Rb2TeCl6 (100) (Fm-3m)/InBO3 (10-14) (R-3c) heterojunction | ML-r²SCAN+rVV10 with HSE06 band edges | VBO (Rb2TeCl6 relative to InBO3) 1.08 eV
single-layer arsenene/Bi (0001) interface | ML-r²SCAN+rVV10 | Wad (unrelaxed) 0.30 J/m2
Sr2WO5 (space group Pnma, orthorhombic) | ML-DFT (r2SCAN) | hole mass 4.2 m0
Nb7Si2B6Rh6 (space group P6/m, hexagonal) | ML-DFT (r2SCAN) | resistivity ρ at 300 K 86 μΩ cm
NaSb0.75Ta0.25O3/LaGa0.5Al0.5O3 heterojunction on a (001) PbTiO3 substrate | an ML model of a dielectric-dependent hybrid+SOC (remark: this method failed a lab check) | VBO (NaTa0.25Sb0.75O3 relative to LaAl0.5Ga0.5O3) -0.64 eV
RbNaPu2Ag4Cl12 (space group C2/c, monoclinic) | ML-r²SCAN+rVV10 | hole mass 18.6 m0
Zn2Ga14Cu7AgPd8 (space group P4/mmm, tetragonal) | ML-DFT (r2SCAN) | formation energy -0.28 eV atom⁻¹
Na (100) (Im-3m)/InP (100) (F-43m) | ML-r²SCAN+rVV10 (remark: this method failed a lab check) | W_sep 1.26 J/m2
amorphous SiO2/HfO2 with an oxide layer of 50% La and 50% Ra, at 3.6×10¹⁴ cations/cm² | ML-DFT (r2SCAN) (remark: a learned potential made the glass; this method failed a lab check; the HfO2 is largely crystalline) | Vth shift -0.917 V
W2OS3 (space group Pc, monoclinic) | ML-r²SCAN+rVV10 | electron band mass 0.81 m0
CaZn2Sn2 (space group C2/m, monoclinic) | ML-DFT (r2SCAN) | plasma frequency 2.52 eV
CdZnAsF (space group C222, orthorhombic) | ML-r²SCAN+rVV10 | G 16.3 GPa